ML estimates (not first-principles results)

Compound & Symmetry & Functional & Electron DOS mass mde [m0] \\
\hline
NaPb(NO3)F2 & Pnma & ML-r²SCAN & 7 \\